Inset: ErFeO4; ML-estimated Knoop hardness = 6.8 gigapascals.

Inset: K2Ag4Pt3O24Br12; ML-estimated mean atomic volume = 16.24 Å³ per atom.